Estimates from a network trained on simulations for real and hypothetical materials (not calculations)

[ML-r2SCAN + SOC] Mg5V3Te12Cl (space group P63/m): spin-splitting energy ΔE (VB) = 0.00 meV
[ML-r2SCAN] WO2(SeO3) (space group Cc): vibrational frequency with the highest IR intensity = 683 cm-1
[ML-r2SCAN] Ca5Be2Sn3O8 (space group P1): calculated density = 4.26 g/cm³
[ML-r2SCAN] Ba9Ga5C3N15 (space group P1): energy separation between the two highest valence bands = 0.009 eV